Surrogate-model predictions

Calculations on Be migration by the interstitial mechanism in Sc2O3 (Ia-3) (bixbyite, charge +2) with ML-predicted HSE06 yield a hopping barrier for long-range diffusion of 1.94 eV.
Calculations on the Al_Ti-C_Ti pair in anatase TiO2 (I41/amd) with ML-estimated HSE06 yield a binding energy of the +2 complex of 0.79 eV.